Y₂LuAl₃S₆ (P3̄, no. 147), at 300 kelvin / ML-r2SCAN+rVV10 / κL (isotopically pure) 3.4 W/mK
CsSnSe₂S (P1̄, no. 2) / ML-r2SCAN+rVV10 / lattice contribution to the thermal conductivity at 300 K (directional average, single isotope per element, r2SCAN + BTE) 0.88 W/mK
Na2BiNbO6 (P-1), at 300 K / ML-r2SCAN+U / κL (isotopically pure) 2.48 W/mK
Sm₂SnO₅ (Pbam, no. 55), at 300 kelvin / ML-r2SCAN / κL (isotopically pure) 6.1 W/mK
RaSeO₄ (I4₁/a, no. 88), at 300 kelvin / ML-r2SCAN / κL (isotopically pure) 1.68 W/mK
Ba₁₄TeP₆O₈ (I4₁md, no. 109), at 300 kelvin / ML-r2SCAN / κL (isotopically pure) 0.88 W/mK
Ca₄AuSb₃ (P2₁/c, no. 14) / ML-r2SCAN / lattice contribution to the thermal conductivity at 300 K (directional average, single isotope per element, r2SCAN + BTE) 1.18 W/mK
AgHg₂GaTe₄ (I4̄, no. 82), temperature: 300 / ML-r2SCAN / lattice contribution to the thermal conductivity at 300 K (directional average, single isotope per element, r2SCAN + BTE) 0.60 W/mK
LaRhSb2O8 (Cmmm), at 300 K / ML-r2SCAN+U / κL (isotopically pure) 11.7 W/mK
TiCrGaO₄F₂ (P1, no. 1) / ML-r2SCAN / lattice contribution to the thermal conductivity at 300 K (directional average, single isotope per element, r2SCAN + BTE) 11.6 W/mK
BaZn(SO4)2 (P21/c), at 300 K / ML-r2SCAN / κL (isotopically pure) 1.11 W/mK
MgBeP4O12 (C2221), at 300 K / ML-r2SCAN / κL (isotopically pure) 2.62 W/mK
ScWO₄ (I422, no. 97), at 300 kelvin / ML-r2SCAN+U / κL (isotopically pure) 7.7 W/mK
Ac₇Ta₈FeMo₇O₄₆ (P2₁, no. 4), at 300 kelvin / ML-r2SCAN+U / κL (isotopically pure) 2.72 W/mK
Ba₉Mo₄As₁₂W₂ (P2₁3, no. 198), temperature: 300 / ML-r2SCAN / lattice contribution to the thermal conductivity at 300 K (directional average, single isotope per element, r2SCAN + BTE) 0.86 W/mK
Zn₂Si₉S₂₀ (P4̄2m, no. 111), temperature: 300 / ML-r2SCAN / lattice contribution to the thermal conductivity at 300 K (directional average, single isotope per element, r2SCAN + BTE) 3.5 W/mK
Mg₅Ga₆O₁₄ (Cmc2₁, no. 36), at 300 kelvin / ML-r2SCAN / κL (isotopically pure) 7.2 W/mK
Cs₂AuH (Cmcm, no. 63), temperature: 300 / ML-r2SCAN / lattice contribution to the thermal conductivity at 300 K (directional average, single isotope per element, r2SCAN + BTE) 0.52 W/mK
ordered Cd₀.₅Hg₀.₅S (I4₁, no. 80) / ML-r2SCAN+rVV10 / lattice contribution to the thermal conductivity at 300 K (directional average, single isotope per element, r2SCAN + BTE) 0.84 W/mK
BaCdZnAs₂ (Cmme, no. 67) / ML-r2SCAN / lattice contribution to the thermal conductivity at 300 K (directional average, single isotope per element, r2SCAN + BTE) 1.29 W/mK
La₄Zr₃O₁₂ (P1̄, no. 2) / ML-r2SCAN / lattice contribution to the thermal conductivity at 300 K (directional average, single isotope per element, r2SCAN + BTE) 4.7 W/mK
NiPtS2 (I4122), temperature: 300 / ML-r2SCAN / lattice contribution to the thermal conductivity at 300 K (directional average, single isotope per element, r2SCAN + BTE) 31.1 W/mK
CdPt4S5 (I-4m2) / ML-r2SCAN+rVV10 / lattice contribution to the thermal conductivity at 300 K (directional average, single isotope per element, r2SCAN + BTE) 21.2 W/mK
Ba2RaZn2SeF8 (P-4m2), at 300 K / ML-r2SCAN / κL (isotopically pure) 1.57 W/mK
Rb₂NaInAs₂ (Ibam, no. 72), at 300 kelvin / ML-r2SCAN+rVV10 / κL (isotopically pure) 1.45 W/mK
Zn12HfTi23O60 (Cm), at 300 K / ML-r2SCAN / κL (isotopically pure) 4.1 W/mK
MnCd₂Si₂O₇ (Pmn2₁, no. 31), at 300 kelvin / ML-r2SCAN / κL (isotopically pure) 2.40 W/mK
KAgZn₂As₂S₆ (I222, no. 23), temperature: 300 / ML-r2SCAN / lattice contribution to the thermal conductivity at 300 K (directional average, single isotope per element, r2SCAN + BTE) 0.62 W/mK
BaMo₂O₇ (P4/n, no. 85), at 300 kelvin / ML-r2SCAN / κL (isotopically pure) 1.20 W/mK
ZnCo2PO5 (P4mm) / ML-r2SCAN / lattice contribution to the thermal conductivity at 300 K (directional average, single isotope per element, r2SCAN + BTE) 5.3 W/mK
Ca₃Zn₂Cd₃S₄O₄ (C2/c, no. 15) / ML-r2SCAN+rVV10 / lattice contribution to the thermal conductivity at 300 K (directional average, single isotope per element, r2SCAN + BTE) 2.06 W/mK
KTlGeSeS₂ (P1̄, no. 2), at 300 kelvin / ML-r2SCAN+rVV10 / κL (isotopically pure) 0.46 W/mK